Na3Li3TaNbO8 in C2, at 300 K; ML-DFT-r2SCAN; phonon thermal diffusivity 0.86 mm²/s
CaCu₅In in Pnma, #62; ML-DFT-r2SCAN; colour parameter L* 85.4
MoRh₃Si₄ in Pnma, #62, (001) slab; ML-DFT-r2SCAN; direction-averaged surface stress (tensile positive) 0.90 N/m
YNiSb₂ in Pnnm, #58; ML-DFT-r2SCAN; RMS Fermi velocity 4.65 ×10⁵ m/s
Zr₁₂H₁₉N₃O₂ in P1̄, #2; ML-r2SCAN+rVV10; calculated density 5.52 g/cm^3
ordered Mg₂.₅Zn₃.₅Ga₂Au in Fm3̄m, #225; ML-DFT-r2SCAN; interband contribution to ε2 at 1.5 eV 40.7
P₇H₇IB₂Si in C2/c, #15; ML-r2SCAN+rVV10; estimated min. direct gap (incl. SOC) 2.54 eV
Sr₂Al₂O₅ in Ima2, #46, Ni replacing Sr, under the most favorable growth conditions for the defect; ML-r2SCAN with HSE06 band edges (remark: further charges may be stable); formation energy (charge +1, Fermi level at VBM) 0.79 eV